Estimates, from a fitted model

# ML-estimated highest zone-centre phonon frequency [cm-1]; ML-estimated volume per atom V₀ [Å³ per atom]; ML-estimated incompressibility [GPa]
Bi3Br9Cl6Cs2Hf, 290 34.2 13.4
BrCuSe2, 220 25.2 27.7
Li2Ni(TeO4)2, 797 10.60 106
Rb2RuC2, 1719 26.0 29.8
GdH3Se2O9, 1826 12.43 46.2
KPb2F5 (I4/mcm), 375 17.47 31.8
AgErSnS4, 346 23.0 67
O4Re, 1078 15.72 15.8
AsHMg2O5, 2256 10.56 85
FeO4P2, 1113 12.93 56
Cs2EuRe2S9Sb, 463 27.5 24.8
CuIr0.82Pt0.18O3 (#63), 708 10.69 214
Se8SiV4, 469 20.1 72
NbO4Zr, 767 11.65 200
Y0.99La0.01As0.994P0.006O4, 888 13.01 142
AlN4SbZn2, 784 12.17 158
Dy0.13Er0.87B2C2 (#127), 1394 10.08 134
AlHf3N2, 555 14.16 205
FeO7SeV (#2), 1037 13.31 58
AlF6K1.3NaRb0.7, 626 14.32 43.9
CaIr2Sn2 (#139), 234 20.7 117
Ga8In5O22P, 934 11.67 163
ErFIn, 309 20.4 66
Au3BO6 (#62), 1027 12.56 84
Ba3CoO7Ta, 752 15.06 110
NaO8SmW2, 921 12.97 106
CuFe2Se4Sn, 252 23.0 43.9
OSe2Sm2, 398 22.3 82
I6N6Sc4Se3, 1120 26.6 22.2
Sr2Fe0.85Ni0.15TeO6, 760 12.46 153
Te0.7Cs1.3P3, 540 33.3 14.9